## YOCl(0001) surface (space group R$\bar{3}$m, #166), from the bulk band edges
ML-HSE results
E$_{vac}$ − E$_{VBM}$: 8.47 eV

## InAgS$_2$(010) surface (space group Pnma, #62), from the bulk band edges
ML-r2SCAN+rVV10 results
E$_{vac}$ − E$_{VBM}$: 6.13 eV